Estimates for ideal, clean interfaces

estimated r2SCAN+rVV10 gives ScPO$_4$(100) (zircon type) covered by Pt(111) (remark: this method failed a lab check: a work of adhesion's change between two substrates) a reversible work per unit area to separate the interface into two free surfaces of 0.71 J/m².
estimated r2SCAN+rVV10 gives C2/m Ni$_3$Sn$_4$(20$\bar{1}$) on top of Fm$\bar{3}$m Al(110) a work per unit area to separate the interface into two free surfaces of 2.2 J/m².
estimated r2SCAN+rVV10 predicts that Pmn21 WTe2(001) on Fm-3m Al(111) has a work per unit area to separate the interface into two free surfaces of 0.45 J/m².
estimated r2SCAN+rVV10 gives Pnma SrHfO3(001) on Cmc21 BaMgF4(010) a work per unit area to separate the interface into two free surfaces of 0.99 J/m².
estimated r2SCAN+rVV10 predicts that Fm-3m ThN(100) on Cmcm YGe3(010) has a work per unit area to separate the interface into two free surfaces of 2.4 J/m².
estimated r2SCAN+rVV10 predicts that P6/mmm YSi$_2$(10$\bar{1}$1) on top of Im$\bar{3}$m Na(110) has a work per unit area to separate the interface into two free surfaces of 0.89 J/m².
estimated r2SCAN+rVV10 predicts that R-3c AlF3(10-11) on I41/amd ScPO4(110) has a work per unit area to separate the interface into two free surfaces of 1.38 J/m².
estimated r2SCAN+rVV10 predicts that Cmcm TiSi$_2$(010) on top of Fm$\bar{3}$m CdO(100) (remark: this method failed a lab check: work of separation) has a work per unit area to separate the interface into two free surfaces of 2.32 J/m².
estimated r2SCAN+rVV10 predicts that Pm$\bar{3}$m TiRu(111) on top of R$\bar{3}$m Bi$_2$Te$_2$S(0001) (remark: this method failed a lab check: work of separation) has a work per unit area to separate the interface into two free surfaces of 2.49 J/m².
estimated r2SCAN+rVV10 predicts that F$\bar{4}$3m AlSb(110) on top of P2$_1$/m ZrSe$_3$(001) has a work per unit area to separate the interface into two free surfaces of 0.29 J/m².
estimated r2SCAN+rVV10 predicts that P4$_2$/mnm RuO$_2$(110) on top of P4/mmm CuAu(001) has a work per unit area to separate the interface into two free surfaces of 2.48 J/m².
estimated r2SCAN+rVV10 gives F-43m BP(111)A on P-3m1 ZrSe2(0001) a work per unit area to separate the interface into two free surfaces of 0.64 J/m².
estimated r2SCAN+rVV10 predicts that Fm$\bar{3}$m YH$_2$(111) on top of P$\bar{3}$m1 HfS$_2$(0001) (remark: this method failed a lab check: work of separation) has a work per unit area to separate the interface into two free surfaces of 1.54 J/m².
estimated r2SCAN+rVV10 predicts that I4/mmm HfH$_2$(112) on top of P6$_3$mc CdS(10$\bar{1}$0) (remark: this method failed a lab check: work of separation) has a work per unit area to separate the interface into two free surfaces of 1.22 J/m².
estimated r2SCAN+rVV10 predicts that Fm$\bar{3}$m Al(100) on top of Fm$\bar{3}$m LaN(100) (remark: this method failed a lab check: work of separation) has a work per unit area to separate the interface into two free surfaces of 1.36 J/m².
estimated r2SCAN+rVV10 gives R$\bar{3}$m NaHoS$_2$(10$\bar{1}$4) on top of R$\bar{3}$m SnSb$_2$Te$_4$(0001) a work per unit area to separate the interface into two free surfaces of 0.28 J/m².